ML estimates for possibly hypothetical materials (not simulated directly):

BaFe2(As2O7)2 (P-1) by ML-r2SCAN+U and HSE06 -> strongest infrared line wavenumber 792 cm⁻¹
K2UCl8 (#139) by ML-r²SCAN -> strongest infrared line wavenumber 318 cm⁻¹
MnScInF6 (#149) by ML-r2SCAN+U and HSE06 -> strongest infrared line wavenumber 409 cm⁻¹
MgSiBi2O6 (#60) by ML-r²SCAN -> strongest infrared line wavenumber 856 cm⁻¹
KNiP3O9 (P-6c2) by ML-r²SCAN -> strongest infrared line wavenumber 1018 cm⁻¹
BiMg2O2(PO4) (Cmcm) by ML-r²SCAN -> strongest infrared line wavenumber 948 cm⁻¹
Sr2MgSiS5 (#36) by ML-r²SCAN -> strongest infrared line wavenumber 419 cm⁻¹
nickel orthoborate (Ni3(BO3)2) (#102) by ML-r²SCAN -> strongest infrared line wavenumber 1262 cm⁻¹
BaFe2(V2Se7)2 (#2) by ML-r2SCAN+U and HSE06 -> strongest infrared line wavenumber 294 cm⁻¹
Y2MgGa2GeN6 (#1) by ML-r²SCAN -> strongest infrared line wavenumber 501 cm⁻¹
Sr2B2Se5 (#1) by ML-r2SCAN+rVV10 and r2SCAN -> strongest infrared line wavenumber 783 cm⁻¹
Ag2MgSiSe2S2 (#42) by ML-r²SCAN -> strongest infrared line wavenumber 440 cm⁻¹
YbP3O9 (P21/m) by ML-r²SCAN -> strongest infrared line wavenumber 1105 cm⁻¹
BaLa2MgO5 (#71) by ML-r²SCAN -> strongest infrared line wavenumber 236 cm⁻¹
Ba4Sn3O10 (#139) by ML-r²SCAN -> strongest infrared line wavenumber 312 cm⁻¹
manganese carbonate (MnCO3) (#146) by ML-r²SCAN -> strongest infrared line wavenumber 1398 cm⁻¹